C$_6$H$_4$Cl$_2$N$_2$ZnO (space group P2/c) | ML-r2SCAN+rVV10 and HSE06 | electronic permittivity: 2.92
LiO (space group Cmcm) | ML-DFT-HSE06 | electronic permittivity: 2.67
PbZrSi$_2$Se$_6$ (space group P312) | ML-r2SCAN and r2SCAN+rVV10 | electronic permittivity: 8.1
Ba$_2$Cu$_2$PbS$_5$ (space group C2) | ML-DFT-HSE06 | electronic permittivity: 7.16